Within ML-r²SCAN, PbCa4O5 (space group No. 79) (remark: without LO-TO splitting) is found to have a highest-frequency Γ mode without LO–TO splitting of 424 1/cm. ScCsS2 (space group No. 194) was studied in ML-r²SCAN (remark: without LO-TO splitting), where its highest-frequency Γ mode without LO–TO splitting equals 337 1/cm. VCu2SiS4 (space group No. 42) was studied in ML-r²SCAN (remark: without LO-TO splitting), where its highest-frequency Γ mode without LO–TO splitting equals 509 1/cm. Within ML-r²SCAN, Ba2WO5 (space group C2/m) (remark: without LO-TO splitting) is found to have a highest-frequency Γ mode without LO–TO splitting of 894 1/cm. Ag6TeSO6F6 (space group No. 164) was studied in ML-r²SCAN (remark: without LO-TO splitting), where its highest-frequency Γ mode without LO–TO splitting equals 1009 1/cm. Within ML-HSEsol, CaBr2Cl4 (space group No. 74) (remark: without LO-TO splitting) is found to have a highest-frequency Γ mode without LO–TO splitting of 327 1/cm. ZnGeAsP (space group No. 24) was studied in ML-HSEsol (remark: without LO-TO splitting), where its highest-frequency Γ mode without LO–TO splitting equals 375 1/cm. Within ML-PBEsol+U, PdTi3O8 (space group P-1) (remark: without LO-TO splitting) is found to have a highest-frequency Γ mode without LO–TO splitting of 793 1/cm. Within ML-r2SCAN0, TiSrO3 (space group No. 221) (remark: without LO-TO splitting) is found to have a highest-frequency Γ mode without LO–TO splitting of 558 1/cm. Within ML-r2SCANh, Na8Ba2Rb2TeAs4 (space group No. 1) (remark: without LO-TO splitting) is found to have a highest-frequency Γ mode without LO–TO splitting of 202 1/cm. PdGe (space group P213) was studied in ML-r2SCAN0 (remark: without LO-TO splitting), where its highest-frequency Γ mode without LO–TO splitting equals 228 1/cm. Within ML-r2SCAN0, Ba3SiO5 (space group No. 130) (remark: without LO-TO splitting) is found to have a highest-frequency Γ mode without LO–TO splitting of 951 1/cm. Within ML-r2SCAN+U, MnCe2O4 (space group No. 227) (remark: without LO-TO splitting) is found to have a highest-frequency Γ mode without LO–TO splitting of 533 1/cm. Ga4SrSe7 (space group No. 65) was studied in ML-HSEsol (remark: without LO-TO splitting), where its highest-frequency Γ mode without LO–TO splitting equals 312 1/cm. Within ML-r2SCAN+rVV10, In7Y7CaSe23 (space group No. 11) (remark: without LO-TO splitting) is found to have a highest-frequency Γ mode without LO–TO splitting of 261 1/cm. InNa3O3 (space group No. 62) was studied in ML-r²SCAN (remark: without LO-TO splitting), where its highest-frequency Γ mode without LO–TO splitting equals 600 1/cm. OsSc2C2 (space group No. 62) was studied in ML-r²SCAN (remark: without LO-TO splitting), where its highest-frequency Γ mode without LO–TO splitting equals 832 1/cm. Within ML-r2SCAN+rVV10, MgGa2SnAs4 (space group I-42m) (remark: without LO-TO splitting) is found to have a highest-frequency Γ mode without LO–TO splitting of 310 1/cm. Within ML-r²SCAN, Mg2K2PoO6 (space group No. 12) (remark: without LO-TO splitting) is found to have a highest-frequency Γ mode without LO–TO splitting of 596 1/cm. Pb3MgNa8N4O21 (space group No. 4) was studied in ML-r²SCAN (remark: without LO-TO splitting), where its highest-frequency Γ mode without LO–TO splitting equals 1284 1/cm. MnCuTe2 (space group No. 115) was studied in ML-r2SCAN+rVV10 (remark: without LO-TO splitting), where its highest-frequency Γ mode without LO–TO splitting equals 207 1/cm. Within ML-r²SCAN, Sc3BiS6 (space group No. 11) (remark: without LO-TO splitting) is found to have a highest-frequency Γ mode without LO–TO splitting of 367 1/cm. Within ML-r2SCAN+U, BaNi3F8 (space group No. 21) (remark: without LO-TO splitting) is found to have a highest-frequency Γ mode without LO–TO splitting of 508 1/cm. FeBa3Si2O8 (space group No. 26) was studied in ML-r2SCAN+U (remark: without LO-TO splitting), where its highest-frequency Γ mode without LO–TO splitting equals 987 1/cm.